Machine-learning estimates, not calculations

At the ML-predicted r2SCAN+rVV10 level, hexagonal ruthenium (10-11) covered by hexagonal niobium nitride (10-12) shows a separation work of 4.89 J/m2.
At the ML-predicted r2SCAN+rVV10 level, orthorhombic nickel monosilicide (001) covered by tetragonal Ti5Se4 (110) shows a separation work of 1.46 J/m2.
At the ML-predicted r2SCAN+rVV10 level, cubic LaPt2 (111) covered by rhombohedral Ti5Al2C3 (0001) shows a separation work of 3.61 J/m2.
According to ML-predicted r2SCAN+rVV10, cubic strontium telluride (100) covered by half-Heusler yttrium platinum antimonide (110) has a separation work of 0.72 J/m2.
According to ML-predicted r2SCAN+rVV10, rhombohedral RbTmS2 (10-14) covered by titanium dioxide (100) [P42/mnm] has a separation work of 0.7 J/m2.
According to ML-predicted r2SCAN+rVV10, hexagonal samarium (0001) covered by cubic Nb3Pt (111) has a separation work of 3.43 J/m2.
According to ML-predicted r2SCAN+rVV10, Pnma IrGe(011) on P42/mnm SnO2(101) (remark: this method failed a lab check: work of separation) has a separation work of 1.44 J/m2.
At the ML-predicted r2SCAN+rVV10 level, tetragonal iron platinum (101) covered by hexagonal chromium aluminum carbide (0001) shows a separation work of 5.15 J/m2.